Surrogate-model predictions

Formula  Symmetry  Case  Functional  Remark  Result
3C-SiC  F-43m  Cl on C's site next to interstitial Be  ML-estimated HSE06  shallow levels aren't counted  transition level ε(5+/3+) measured from the VBM 0.44 eV
monoclinic hafnium oxide  -  Ta_Hf-Naᵢ associate  ML-HSE06  shallow levels aren't counted  transition level ε(+/0) measured from the VBM 4.81 eV
theta-Al2O3  C2/m  F on O's site next to interstitial Cr  ML-HSE06  shallow levels aren't counted  transition level ε(0/-) measured from the VBM 5.78 eV
silicon-I  -  Sb_Si-Se_Si associate  ML-HSE06  shallow levels aren't counted  transition level ε(+/0) measured from the VBM 1.02 eV